Estimated by a model fitted to DFT

I-42d AgAlS2(110) on Fddd InOF(100) was studied in ML-estimated r2SCAN+rVV10, where its work of separation equals 2 J m⁻². Within ML-estimated r2SCAN+rVV10, CaSnF₆ (01-12) (R-3) covered by TiO₂ (101) (I4₁/amd) is found to have a work of separation of 0.7 J m⁻².